cubic Ru₃GaTe (Pm3̄m), (100) surface plane by ML-RPBE => ΔE_ads(OOH) at the RPBE level 3.69 eV
Ge11Os5O32 (Pmm2), (001) surface by ML-RPBE => ΔE_O (RPBE) 3.46 eV
orthorhombic LaIrAl (Pnma), (101) surface plane by ML-RPBE => ΔE_ads(CO) at the RPBE level -1.73 eV
orthorhombic BiVO₃ (Pnma), (121) surface plane by an ML model of the study of adsorption in HSE06 (starting from r2SCAN's structures) => ΔE_ads(H₂O) at the HSE06 level -0.67 eV
orthorhombic Sc₂CoC (Pnma), (010) surface plane by ML-RPBE => ΔE_ads(CO) at the RPBE level -2.29 eV
rhombohedral Ba₂GaAl₃ (R3̄m), (101̄4) surface plane by ML-RPBE => ΔE_ads(CH₃) at the RPBE level 0.54 eV
hexagonal Zr₂AsSe (P6₃/mmc), (101̄0) surface plane by ML-RPBE => ΔE_N (RPBE) -0.83 eV
rhombohedral ScSb₂ (R32), (011̄2) surface plane by ML-RPBE => ΔE_O (RPBE) -0.93 eV
hexagonal Ni₄GaO₃ (P6/mmm), (0001) surface plane by ML-RPBE => ΔE_H (RPBE) -0.60 eV
orthorhombic MgSiN₂ (Pna2₁), (100) surface plane by an ML model of the study of adsorption in HSE06+D4 (starting from r2SCAN's structures) => ΔE_O* (HSE06+D4) 1.11 eV
cubic Cr₃Si (Fm3̄m), (110) surface plane by ML-r²SCAN => Ead of O using r²SCAN -1.88 eV
rhombohedral Sc₄Ti₃RuAs₈ (R3̄m), (112̄3) surface plane by ML-r²SCAN => Ead of F using r²SCAN -1.55 eV
trigonal Ta₃Pt₃WSe₆O₈ (P3̄), (0001) surface plane by ML-RPBE => ΔE_ads(CO) at the RPBE level -0.17 eV
ScTiN2 (P4/nmm), (001) surface by an ML model of the study of adsorption in HSE06+D4 (starting from r2SCAN+rVV10's structures) => ΔE_S* (HSE06+D4) -0.89 eV
monoclinic Tc₅Fe₅Ga₂ (C2/m), (001) surface plane by ML-RPBE => ΔE_O (RPBE) -0.51 eV
Cu (Fm-3m), (111) surface by an ML model of the study of adsorption in HSE06+D4 (starting from r2SCAN's structures) => ΔE_F* (HSE06+D4) -0.29 eV
orthorhombic Co₅Ga₂As (Pbam), (111) surface plane by an ML model of the study of adsorption in HSE06+D4 (starting from r2SCAN's structures) => ΔE_H* (HSE06+D4) -0.89 eV
tetragonal Ce₂PdIn₈ (P4/mmm), (001) surface plane by ML-RPBE => ΔE_H (RPBE) 0.13 eV
orthorhombic Ho₂FeC₄ (Ibam), (100) surface plane by ML-RPBE => ΔE_ads(OH) at the RPBE level -1.41 eV
hexagonal Nb₂Zr₂N (P6₃/mmc), (0001) surface plane by an ML model of the study of adsorption in HSE06+D4 (starting from r2SCAN's structures) => ΔE_H* (HSE06+D4) -1.51 eV
tetragonal CuFeGa₄O₈ (I4̄m2), (1110) surface plane by ML-r²SCAN => Ead of H using r²SCAN -0.98 eV
orthorhombic Li₂BaPt (Pmmn), (010) surface plane by an ML model of the study of adsorption in HSE06+D4 (starting from r2SCAN's structures) => HSE06-D4 adsorption energy of CO -1.46 eV
trigonal Zr₃Cd₂B₄ (P3̄m1), (0001) surface plane by ML-RPBE => ΔE_N (RPBE) 1.53 eV
tetragonal MnCu₅Ge₂ (P4/mmm), (112) surface plane by ML-RPBE => ΔE_ads(OH) at the RPBE level -0.01 eV